| compound | space group | case | method | remark | result |
|---|---|---|---|---|---|
| Ag2SO3 | P21/c | Cl on O's site | ML-r2SCAN with HSE06 band edges | further charges may be stable | ε(-/0) − E_v 2.2 eV |
| NdGaO₃(001) [Pnma]/HfO₂(111) [Fm3̄m] heterointerface | - | - | ML-r2SCAN+rVV10 with HSE06 band edges | 4f levels left out | valence band offset (film relative to the substrate) -0.5 eV |
| AgSrBS₃ | Pnma, #62 | - | ML-HSE06 hybrid DFT | - | ε_inf 4.9 |
| Zr₃MnSi₂ | Pnma, #62 | - | ML-r2SCAN meta-GGA | - | bulk modulus 123 GPa |
| amorphous tin-selenium-sulfur (4 at.% Sn, 60 at.% Se and 36 at.% S) | - | - | ML-r2SCAN+rVV10 | a learned potential made the glass | Young's modulus 11 GPa |
| Ca₃GeTe₄ | Pmm2, #25 | at 300 K | ML-r2SCAN+rVV10 | - | k_L (no isotope scattering) 2.2 W/(m K) |
| Cs₄Ta₁₂Ga₁₅W₄N₅ | P6₃mc, #186 | - | ML-r2SCAN+rVV10 | - | bulk modulus 81 GPa |
| Cd₂Ca₂Mg₁₅ | R3̄m, #166 | - | ML-r2SCAN meta-GGA | - | estimated bandgap energy 0.0 eV |